Surrogate-model predictions

We ran surrogate HSE06 on B(Ge)-Sc(Ge) in zinc-blende Si0.5Ge0.5 (F-43m) (an ordered alloy) and found that its complex binding energy for B(Ge)¹⁻ + Sc(Ge)¹⁻ → (B(Ge)-Sc(Ge))²⁻ (positive if bound) is -0.15 eV.
We ran ML-predicted HSE06 on Se(S)-Si(S) in molybdenite (MoS2) (P6_3/mmc) and found that its complex binding energy for Se(S)⁰ + Si(S)⁰ → (Se(S)-Si(S))⁰ (positive if bound) is 0.07 eV.